Estimated by a model fitted to DFT

m-HfO2, tungsten-on-hafnium substitution adjacent to an interstitial copper atom (W_Hf–Cu_i) by surrogate HSE → Eb (W_Hf^2+ + Cu_i^+ → (W_Hf-Cu_i)^3+, energy cost of separating the pair) -0.03 eV
bixbyite Y2O3 [Ia-3], migration of the Te_O–V_O pair, charge state +2 by ML-HSE → migration barrier 2.39 eV
CaF2 [Fm-3m], Ta on Ca's site next to Ti on Ca's site by estimated HSE → Eb (neutral defects, energy cost of separating the pair) 0.73 eV
zircon-type HfSiO4 [I4_1/amd], interstitial argon diffusion, charge state 0 by ML-HSE → migration barrier 0.16 eV
4H-SiC, gallium-on-silicon substitution adjacent to a platinum-on-silicon substitution (GaSi–PtSi) by surrogate HSE (remark: shallow levels aren't counted) → (−/2−) double acceptor level above the valence band 1.87 eV
GaN, boron-on-gallium substitution adjacent to a boron-on-gallium substitution (BGa–BGa) by estimated HSE → Eb (B_Ga^0 + B_Ga^+ → (B_Ga-B_Ga)^+, energy cost of separating the pair) 0.51 eV
low quartz (SiO2), tellurium-on-oxygen substitution adjacent to the oxygen vacancy (TeO–VO) by surrogate HSE → Eb (Te_O^0 + V_O^2+ → (Te_O-V_O)^2+, energy cost of separating the pair) 1.9 eV
Ge, substitutional silicon adjacent to substitutional tin (SiGe–SnGe) by ML-predicted HSE → Eb (Si_Ge^0 + Sn_Ge^0 → (Si_Ge-Sn_Ge)^0, energy cost of separating the pair) 0.01 eV